formula & symmetry & case & method & remark & result \\
\hline
cubic Fe4 In1 Zr1 & F-43m & (331)-oriented surface & ML-r2SCAN & - & surface energy γ 2.0 J/m^2 \\
amorphous Hf52Ta27Nb21 oxide & - & - & ML-r²SCAN+rVV10 & a learned potential made the glass & formation energy per atom (E_form) -3.3 eV per atom \\
Ba3Cd8Se8S3 & R-3m & Cd migration by the vacancy mechanism, charge: 2, path: the easiest & ML-HSE06 on a learned potential's paths & - & activation barrier for hopping 0.9 eV \\
cubic Hf3 O1 Zn3 & Fd-3m & - & ML-r2SCAN & - & E_f -1.0 eV per atom \\